Learned estimates of DFT results for possibly hypothetical materials (not simulated directly).

According to ML-r2SCAN+rVV10, the (010) surface of CsNaLiSb in Pmn21 has a surface energy σ of 0.3 J m⁻².
At the ML-r2SCAN meta-GGA level, amorphous SiO2/HfO2 with an oxide layer of 50% Gd and 50% Nb, at 10.9×10¹⁴ cations/cm² (remark: a learned potential made the glass; this method failed a lab check; the HfO2 is largely crystalline) shows a ΔVt of -0.21 V.
At the ML-PBEsol with spin–orbit coupling level, hexagonal lanthanum platinum boride LaPt3B2 in No. 191 shows an electron-phonon resistivity at 300 K of 53 μΩ cm.
At the ML-r2SCAN with HSE06 band edges level, Gd5Si3 on GaAs(001) (remark: this method failed a lab check; 4f levels left out) shows an electron barrier height of 0.3 eV.
At the ML-r2SCAN meta-GGA level, K4Cr2O7 in C2 (at 300 K) shows a lattice thermal conductivity κl in the absence of isotopic disorder of 0.9 W/m·K.
At the ML-r2SCAN on a learned potential's paths level, ruthenium vacancy diffusion in monoclinic Ni-Ru-Rh compound NiRuRh in No. 12 (path: the easiest) shows a diffusion energy barrier of 1.8 eV.
At the ML-r2SCAN meta-GGA level, orthorhombic aluminium phosphide(601) in No. 55 shows a surface energy σ of 0.9 J m⁻².
At the ML-HSE06 hybrid DFT level, nitrogen incorporated on the oxygen sublattice in rhombohedral Ba6SrZrB6O18 in No. 148 (remark: further charges may be stable) shows a charge-state transition level (-/0) referenced to the VBM of 2.2 eV.
According to ML-r2SCAN meta-GGA, hexagonal V-Nb-Mo compound VNb4Mo3 in No. 189 has a K0 of 209 GPa.
At the ML-r2SCAN+rVV10 with HSE06 band edges level, the Al3Sc(111)–LaAlO3(11−20) interface shows an electron barrier height of 1.1 eV.
At the ML-r2SCAN meta-GGA level, F-terminated diamond(110) with a Mg2Er overlayer shows an areal energy density of the interface of -4.8 J m⁻².
According to ML-r2SCAN with HSE06 band edges, selenium incorporated on the bromine sublattice in triclinic C8H7BrO2Ru in No. 2 (remark: further charges may be stable) has a charge-state transition level (0/+) referenced to the VBM of 0.4 eV.
According to ML-HSE06 hybrid DFT, orthorhombic cadmium gallium selenide in No. 66 has a high-frequency dielectric constant of 6.6.
According to ML-r2SCAN+rVV10, the cubic La2Hf2O7(110)/rock-salt MgO(100) interface (remark: this method failed a lab check) has a work of separation (WoS) of 0.7 J m⁻².
At the ML-HSE06 with spin–orbit coupling level, In0.6875Al0.3125As0.5625P0.4375/GaAs0.5Sb0.5 on InP(001) (remark: this method failed a lab check) shows a conduction band offset of GaAs0.5Sb0.5 with respect to In0.6875Al0.3125As0.5625P0.4375 of 0.0 eV.
According to ML-RPBE, rhombohedral U-Ga-Pt compound UGaPt5(11-23) in No. 146 has an OH adsorption energy (RPBE) of -0.8 eV.
According to ML-r2SCAN+U, trigonal TlNi2GeO7As in No. 147 has an effective mass (holes) of 4 m₀.
According to ML-r2SCAN with HSE06 band edges, oxygen incorporated on the nitrogen sublattice in orthorhombic strontium tungsten nitride Sr3WN4 in No. 31 (remark: further charges may be stable) has a charge-state transition level (-/0) referenced to the VBM of 2.9 eV.
According to ML-r2SCAN meta-GGA, Re2BeB3 in P3m1 has a ħω_p of 5.0 eV.
At the ML-r2SCAN meta-GGA level, a-MoSi (atomic ratio Mo:Si = 77:23) (remark: a learned potential made the glass) shows a material density of 8.8 g/cm³.
At the ML-r2SCAN meta-GGA level, O-terminated diamond(001) with a NbRh3 overlayer shows an areal energy density of the interface of -1.5 J m⁻².
According to ML-r2SCAN+rVV10 with HSE06 band edges, MoTe2 monolayer on a ZrN(100) electrode (remark: this method failed a lab check) has an electron barrier height of 0.4 eV.
At the ML-r2SCAN+rVV10 with HSE06 band edges level, GeS monolayer on a Zn(10-10) electrode (remark: this method failed a lab check) shows an electron barrier height of 0.9 eV.
According to ML-HSE06 hybrid DFT, C12H12Br4N2O4 in C2/c has an estimated bandgap of 4.1 eV.